Estimates, from a fitted model

# ML-estimated static relative permittivity; ML-estimated heat of formation [eV/atom]
Cs2ZnPd2Br4Cl4 5.4 -1.26
Nd3Fe3WO12 25.6 -2.71
Zn4ScBiO7 16.3 -2.06
CsMgNbS4 8.6 -1.38
YbO2 14.3 -3.15
OsF4 5.8 -1.68
Ba4SmB3O10 12.2 -3.20
Cu3P3B7O21 5.5 -2.28